Machine-learning estimates, not calculations

rutile IrO2(110) grown on tetragonal FePd(101) by ML-predicted r2SCAN+rVV10 => ideal work of separation 2.86 J m-2
tetragonal Nb5Ge3(110) grown on MoSi2-type OsAl2(101) by ML-predicted r2SCAN+rVV10 (remark: this method failed a lab check: work of separation) => ideal work of separation 3.79 J m-2
α-Al(111) grown on hexagonal NbB2(0001) by ML-predicted r2SCAN+rVV10 => ideal work of separation 4.18 J m-2
hexagonal V2AlC(10-10) grown on hexagonal MoS2(0001) by ML-predicted r2SCAN+rVV10 (remark: this method failed a lab check: work of separation) => ideal work of separation 0.76 J m-2
hexagonal Mg(10-10) grown on tetragonal W2B(211) by ML-predicted r2SCAN+rVV10 => ideal work of separation 2.93 J m-2
orthorhombic RuAs2(010) grown on orthorhombic TlF(100) by ML-predicted r2SCAN+rVV10 => ideal work of separation 0.36 J m-2
orthorhombic Fe3C(010) grown on orthorhombic NiSi(011) by ML-predicted r2SCAN+rVV10 => ideal work of separation 3.52 J m-2
tetragonal Fe2B(101) grown on trigonal ZrSe2(0001) by ML-predicted r2SCAN+rVV10 (remark: this method failed a lab check: work of separation) => ideal work of separation 1.04 J m-2
Cmce CoGe2(111) on Im-3m Na(100) by ML-predicted r2SCAN+rVV10 => ideal work of separation 1.33 J m-2
orthorhombic Cu3Ge(100) grown on trigonal SrSb2O6(11-20) by ML-predicted r2SCAN+rVV10 (remark: this method failed a lab check: work of separation) => ideal work of separation 1.41 J m-2
C2/m TaSb2(001) on R-3m KLaO2(10-14) by ML-predicted r2SCAN+rVV10 (remark: this method failed a lab check: work of separation) => ideal work of separation 1.1 J m-2
monoclinic TaAs2(20-1) grown on tetragonal Zr2Si(001) by ML-predicted r2SCAN+rVV10 => ideal work of separation 3.58 J m-2
Pm-3m Ni3Si(110) on R-3m AgScO2(11-20) by ML-predicted r2SCAN+rVV10 (remark: this method failed a lab check: work of separation) => ideal work of separation 1.91 J m-2
P-62m Pd2Si(11-21) on R3m MoS2(0001) by ML-predicted r2SCAN+rVV10 (remark: this method failed a lab check: work of separation) => ideal work of separation 0.65 J m-2
MAX-phase Ti2AlN(0001) grown on monoclinic MnPS3(001) by ML-predicted r2SCAN+rVV10 (remark: this method failed a lab check: work of separation) => ideal work of separation 3.4 J m-2
C15 LuIr2(110) grown on cubic SiC2N4(110) by ML-predicted r2SCAN+rVV10 (remark: this method failed a lab check: work of separation) => ideal work of separation 1.03 J m-2